At the ML-r2SCAN with hybrid band edges level, the GaN/Hf0.8Sr0.2O1.54N0.17 interface (remark: a learned potential made the glass; this method failed a lab check) shows a conduction band offset (barrier for electrons) of 1.8 eV.

According to ML-r2SCAN, the Al-Zn-Ni-W compound AlZnNi2W3 (I4/mmm, tetragonal) has an ω_p of 3.7 eV.

At the ML-r2SCAN+U+rVV10 level, LiFe2(SO3)2(OH)·H2O (P-1, triclinic) shows an electron effective mass m* of 13 m_0.

According to ML-r2SCAN+U, AgMnAs2O7 (P21/c, monoclinic) has a compression modulus of 75 GPa.

At the ML-HSE06 + spin-orbit coupling level, GaAs/GaAs0.3125P0.6875 on GaAs0.5P0.5(001) (remark: this method failed a lab check) shows a valence band offset ΔE_v (positive if lower in the second layer) of 0.4 eV.

According to ML-HSE06 + spin-orbit coupling, the interface of CdSe1−xTex (x = 0.8125) with InAs (substrate: GaSb(001)) (remark: this method failed a lab check) has a valence band offset ΔE_v (positive if lower in the second layer) of 0.0 eV.

At the ML model of the study of a defect (r2SCAN, against HSE06's band edges) level, a substitutional arsenic impurity at the oxygen site (As_O) in PbAl2Ge2O8 (P21/c, monoclinic) (remark: further charges may be stable) shows a defect formation energy for a midgap Fermi level, minimized over the allowed atomic chemical potentials of 3.5 eV.

According to ML-r2SCAN+rVV10 with HSE06 band edges, Pt(111) on top of RbLaS2(10-14) (remark: this method failed a lab check) has a barrier height Φ_Bn of 1.4 eV.

According to ML-r2SCAN, Pd3Au4Zn (C2/m) has an ω_p of 5.9 eV.

At the ML-r2SCAN+rVV10 with HSE06 band edges level, Cmcm SnSe(010) on P63/mmc WS2(0001) shows a valence band offset ΔE_v (positive if lower in the substrate) of 0.9 eV.

According to ML-r2SCAN, HfTaSe4 (C2/m) has a shear modulus of 24 GPa.

At the ML-r2SCAN level, LiZnInGeP2S2 (P-421m, tetragonal) shows a κ_L (avg., isotopically pure, 300 K, r2SCAN-BTE) of 15 W m-1 K-1.